Surrogate-model predictions for real and hypothetical materials (not calculations)

ML-DFT (r2SCAN) predicts that Na3Ti2O2(NO4)2F (No. 42) has a conduction-band effective mass of 3.8 m_0.